* monoclinic Ba5WAu2 (C2/c): ML-r²SCAN λ × ρ_0 59.0 ×10⁻¹⁶ Ω m²
* monoclinic VNi3Hf (Cm): ML-r²SCAN λ × ρ_0 18.4 ×10⁻¹⁶ Ω m²
* Ge5Rh6Ga (Immm): ML-r²SCAN λ × ρ_0 15.1 ×10⁻¹⁶ Ω m²
* monoclinic CuSnTe4 (P21/m): ML-r2SCAN+rVV10 λ × ρ_0 25.5 ×10⁻¹⁶ Ω m²
* orthorhombic Nb2NiN (Imm2): ML-r²SCAN λ × ρ_0 14.0 ×10⁻¹⁶ Ω m²
* tetragonal LaMnAlGe2 (I-4m2): ML-r²SCAN λ × ρ_0 94 ×10⁻¹⁶ Ω m²
* monoclinic Na9F4 (C2/m): ML-r²SCAN λ × ρ_0 33.9 ×10⁻¹⁶ Ω m²
* tetragonal Ti2CrCu (P4/mmm): ML-r²SCAN λ × ρ_0 9.6 ×10⁻¹⁶ Ω m²